ML estimates for known or invented materials (not simulated directly):

Crystal; Space group; Theory; Remark; Predicted least direct gap [eV]
Ca₂PtCl₆; #14; ML-r²SCAN+rVV10; -; 2.3
FrNdNb₂O₇; #123; ML-r2SCAN; 4f levels left out; 2.4
CaMn₂S₃; #139; ML-r2SCAN; -; 1.9
Mg₃CuAuF₁₁; #1; ML-r2SCAN; -; 1.3
RbGaSO₃Cl₃F; #1; ML-HSE06; -; 6.2
NaGa3Ni2O9; P63/mmc; ML-HSE06; -; 3.0
CsAg₅HgGeSe₆; #121; ML-r2SCAN; -; 0.5
Ba2SmNbTeO8; P1; ML-HSE06; 4f levels left out; 3.9